Estimated by a model fitted to DFT

1. α-quartz SiO2, nearest-neighbor pair of Ge substituting for Si and Ba in place of one Si atom: ML-predicted HSE06 (remark: shallow levels aren't counted) transition level above valence band (+2/+1) 0.46 eV
2. monoclinic ZrO2, vacancy on the Zr sublattice directly beside an extra Fe atom between lattice sites: ML-estimated HSE06 pair binding energy at total charge +1 3.62 eV
3. monoclinic HfO2 in P21/c, interstitial K atom next to an extra C atom between lattice sites: ML-estimated HSE06 (remark: shallow levels aren't counted) location of ε(-1/-2) above the valence band edge 4.99 eV
4. fluorite CaF2, Ca on F's site next to Ge on Ca's site: ML-HSE06 binding energy (positive if they attract) (Ca_F(+4) + Ge_Ca(+2) → Ca_F–Ge_Ca(+6)) -0.45 eV
5. Si2N2O in Cmc21, Nb_Si substitution beside Hf replacing a Si atom: ML-estimated HSE06 energy gain upon Hf_Si(0) + Nb_Si(-1) → Hf_Si–Nb_Si(-1) 0.5 eV
6. ZrSiO4 in I41/amd, Sb atom at an interstitial site with charge 0, zircon-type: estimated HSE06 kinetic barrier to long-range diffusion 0.44 eV
7. zinc-blende CdTe, Hf on Cd's site next to P on Te's site: surrogate HSE06 binding energy (positive if they attract) (Hf_Cd(+2) + P_Te(-1) → Hf_Cd–P_Te(+1)) 0.84 eV
8. rutile (TiO2), nearest-neighbour configuration of substitutional Al on the Ti site and Cu at a site normally held by Ti: ML-estimated HSE06 binding energy (attraction positive) for Al_Ti(-1) + Cu_Ti(0) → Al_Ti–Cu_Ti(-1) 0.39 eV
9. bulk hexagonal BN, interstitial I atoms with charge -1: estimated HSE06 rate-limiting migration barrier 0.32 eV
10. zinc-blende SiGe, nearest-neighbor pair of an extra, interstitial Fe atom and an As_Si substitution, an ordered alloy: ML-estimated HSE06 (remark: shallow levels aren't counted) +1/0 thermodynamic level below the CBM 0.04 eV
11. α-Al2O3, La_Al substitution next to a lithium atom at an interstitial site: ML-HSE06 (remark: shallow levels aren't counted) transition level above valence band (+3/+2) 0.08 eV
12. 4H-SiC, first-neighbour pair formed by a single Mg atom replacing Si and a single B atom replacing Si: ML-predicted HSE06 charge-conserving binding energy for B_Si(-1) + Mg_Si(+1) → B_Si–Mg_Si(0) 0.87 eV
13. wurtzite BeO, B on Be's site next to interstitial Co: ML-predicted HSE06 energy released by the reaction B_Be(-2) + Co_i(-1) → B_Be–Co_i(-3) 3.2 eV
14. zinc-blende InP, Be on In's site next to C on In's site: ML-estimated HSE06 neutral binding energy 1.62 eV
15. diamond, V_C-Na_i pair: ML-HSE06 (remark: shallow levels aren't counted) transition level above valence band (-1/-2) 5.25 eV
16. fluorite CeO2, F on O's site next to Ge on Ce's site: ML-HSE06 charge-conserving binding energy for F_O(+1) + Ge_Ce(0) → F_O–Ge_Ce(+1) 0.33 eV